Estimates, from a fitted model

Columns: ML-estimated band gap [electronvolts]; ML-estimated total thermal conductivity [W/(m K)]
Ca1.5Sr0.5NBr (#33) 2.78, 2.2
Rb0.4Cs0.6AuI3 1.07, 0.43
AsOBr 3.47, 1.8
TlPPtS4 1.91, 1.4
GaAgHg2Se4 0.61, 0.70
Ba2NbN3 (#64) 2.31, 2.4
Li2NaErCl6 6.80, 1.0
Mg1.92Sn0.08Ge 0.63, 4.3
Sr3B1.4Ga0.6N4 2.97, 2.2
Ga0.92In0.08Ta4Se8 0.11, 1.3
Bi1.96As0.04Sr3S6 1.37, 0.80
BaCaGeS4 3.40, 1.2
Cu6SbS5F 1.33, 0.75
K0.4Tl0.4Fe1.6Se2 (I4/m) 0.67, 1.3
HgBr1.6Cl0.4 (#62) 3.44, 0.42
Gd4Al2Si2S13 3.03, 1.2
Bi4PbSe7 0.37, 0.9
Cu2As2O6.95N0.05 3.09, 4.0
Ba6Ga1.84SnAl0.16Se11 2.04, 0.61
AlSbTeO6 4.18, 4.0
Cd3Bi2(OBr4)2 2.92, 0.45
NaGaSiS4 3.82, 1.7
La5As2S9Cl2.76H0.24 2.86, 1.0
Sr10Ge16(B2O17)3 5.27, 2.0
Ba3Lu3(Cu3O7)2 1.61, 3.9
BiI2.1Br0.9 1.92, 0.44
Sr2.96Eu0.04Al2O6 5.52, 2.8
spinel Mn2CoO4 1.82, 5.3
K6Ta0.3Nb3.7S25 1.96, 1.1
SiTe2Se6 1.39, 0.77
AgGa0.9In0.1Se2 1.72, 0.77
Cu2.4Be0.6NO0.396 1.57, 3.2